Surrogate-model predictions

When the Cl_C-Cl_i pair in 4H-SiC (P63mc) is calculated with ML-HSE06, the binding energy for all-neutral constituents is 2.6 eV.

We ran estimated HSE06 on one P atom in place of a host O atom and C at a site normally held by Hf side by side in monoclinic HfO2 (P21/c) and found that its binding energy of the +3 complex is 4.23 eV.

We ran ML-estimated HSE06 on Ag on Ga's site next to C on As's site in zinc-blende GaAs (remark: shallow levels aren't counted) and found that its 0/-1 ionization level above the VBM is 0.02 eV.

When Br replacing a Si atom next to Sn at a Ge site in zinc-blende SiGe (an ordered alloy) is calculated with ML-predicted HSE06 (remark: shallow levels aren't counted), the ε(+3/+1) referenced to the valence band edge is 0.18 eV.